Surrogate-model predictions

* corundum (Al2O3), single Fe atom replacing Al with the N-on-O substitution as its nearest neighbour: ML-predicted HSE06 binding energy of the 0 complex 0.58 eV
* m-ZrO2, complex of a Mo atom occupying a Zr site and interstitial Be: surrogate HSE06 binding energy (positive if they attract) (Mo_Zr(-1) + Be_i(-1) → Mo_Zr–Be_i(-2)) 0.64 eV
* wurtzite GaN, Ni_i defect in the first coordination shell of Zn on the Ga sublattice: estimated HSE06 complex binding energy, Zn_Ga(-1) + Ni_i(+2) → Zn_Ga–Ni_i(+1) 1.51 eV
* Hf0.5Zr0.5O2 in hafnia's polar orthorhombic form, with Hf and Zr in alternate (001) planes, single Li interstitial next to Re occupying one Hf site: ML-estimated HSE06 pair binding energy (Re_Hf(-1) + Li_i(+1) → Re_Hf–Li_i(0)) 0.48 eV
* rutile TiO2, Sc in place of one Ti atom beside substitutional Li on the Ti sublattice: ML-HSE06 neutral complex dissociation energy 0.62 eV
* bixbyite Sc2O3, beryllium on the scandium site paired with substitutional tantalum on the scandium sublattice: estimated HSE06 association energy for Be_Sc(-1) + Ta_Sc(-1) → Be_Sc–Ta_Sc(-2) 0.2 eV
* rutile SnO2 (P42/mnm), vacant Sn site paired with substitutional Be on the Sn site at nearest-neighbour distance: ML-predicted HSE06 energy released by the reaction Be_Sn(-1) + v_Sn(0) → Be_Sn–v_Sn(-1) 1.58 eV
* sphalerite (ZnS), nearest-neighbor pair of strontium substituting for zinc and silicon in place of one sulfur atom: ML-estimated HSE06 binding energy for all-neutral constituents 0.21 eV
* cubic Y2O3 (Ia-3), complex of a carbon atom occupying an yttrium site and interstitial iron: surrogate HSE06 binding energy of the -1 complex 2.16 eV
* zinc-blende CdTe (F-43m), Br on Te's site next to a vacancy of Te: ML-estimated HSE06 charge-neutral pair binding energy 0.28 eV
* C (Fd-3m), complex of arsenic at a carbon site and a Be_i interstitial: ML-predicted HSE06 energy lowering upon pairing, As_C(0) + Be_i(0) + e⁻ → As_C–Be_i(-1) 1.04 eV
* β-Ga2O3 (C2/m), copper interstitial paired with an O_i interstitial: ML-predicted HSE06 binding energy, neutral complex from neutral partners 1.89 eV